Estimated by a model fitted to DFT

Formula & Method & Remark & Ideal work of separation [J/m2] \\
\hline
Fd-3m Ge(100) on top of Fdd2 Ba$_3$P$_4$(110) & ML-estimated r²SCAN+rVV10 & - & 1.2 \\
I4$_1$/amd Mo$_2$N(101) on top of Fm-3m Au(110) & ML-estimated r²SCAN+rVV10 & - & 4.3 \\
Ca(111)/C54-structured TiSi$_2$(001) & ML-estimated r²SCAN+rVV10 & this method has passed no lab check, and failed one on pairs that react & 1.8 \\
Pnma Ni$_3$B(010) on top of P2$_1$/c HfO$_2$(10-1) & ML-estimated r²SCAN+rVV10 & this method failed a lab check: work of separation & 1.7 \\
Pm-3m NbIr$_3$(100) on top of Pm-3m HoTl(111) & ML-estimated r²SCAN+rVV10 & - & 4.1 \\
Fm-3m Co$_2$MnGa(100) on top of P6$_3$/mmc Re(10-10) & ML-estimated r²SCAN+rVV10 & - & 5.4 \\
P4$_2$/mnm IrO$_2$(101) on top of Pm-3m FeNi$_3$(100) & ML-estimated r²SCAN+rVV10 & - & 3.9 \\
Ta(110)/NaF(001) & ML-estimated r²SCAN+rVV10 & this method failed a lab check: a work of adhesion's change between two substrates & 0.5 \\
Fm-3m CoSi2(111) on Pm-3m ScRh3(111) & ML-estimated r²SCAN+rVV10 & - & 4.3 \\
Mo(110)/ThO$_2$(110) & ML-estimated r²SCAN+rVV10 & this method failed a lab check: a work of adhesion's change between two substrates & 1.4 \\
Pt(111)/Mo$_5$Si$_3$(101) & ML-estimated r²SCAN+rVV10 & this method has passed no lab check, and failed one on pairs that react & 4.7 \\
C2/m TaTe$_2$(20-1) on top of Pmmn TaNi$_3$(001) & ML-estimated r²SCAN+rVV10 & - & 1.6 \\
Cmcm VB(010) on top of P4$_2$/mnm CrO$_2$(101) & ML-estimated r²SCAN+rVV10 & - & 4 \\
P-3m1 La$_2$O$_3$(0001) on top of P-3m1 Pr$_2$O$_3$(0001) & ML-estimated r²SCAN+rVV10 & - & 2.2 \\
P6$_3$/mmc Tc(0001) on top of P6$_3$/mmc Er(10-10) & ML-estimated r²SCAN+rVV10 & - & 3.7 \\
P-62m Yb3Si5(10-11) on Pbam Ti9Se2(010) & ML-estimated r²SCAN+rVV10 & - & 1.9 \\